Rough figures, taken from calculations and perturbed at random.

At the approximate DFT-HSE06 level, the metastable transition level above valence band (+2/+1) for the P_N-Li_Ga complex in wurtzite gallium(III) nitride (P6_3mc) (remark: Li_Ga–P_N(+2) can rearrange into a lower defect; Li_Ga–P_N can rearrange into a lower defect) is about 1.8 eV.
In approximate DFT-HSE06, the metastable transition level above valence band (+1/0) associated with the V_O-Nb_Ti complex in rutile titania (P4_2/mnm) (remark: sensitive to the host's soft mode) is about 3.19 eV.
Here the metastable transition level above valence band (-1/-2) for Ca on Hf's site next to Ti on Hf's site in monoclinic HfO2 (P21/c) is given by approximate DFT-HSE06 as 0.9 eV.
We consider B on Ga's site next to N on As's site in zinc-blende GaAs (F-43m), for which the approximate DFT-HSE06 metastable transition level above valence band (0/-1) is about 0.52 eV.
System: the H_i-H_i complex in cuprite (dicopper oxide); functional: approximate DFT-r2SCAN; metastable transition level above valence band (0/-1): 0.28 eV.
Approximate DFT-r2SCAN metastable transition level above valence band (+4/+3) for the C_O defect in rutile stannic oxide (remark: C_O(+4) may not be converged; the host may rearrange around C_O(+4)): about 1.0 eV.
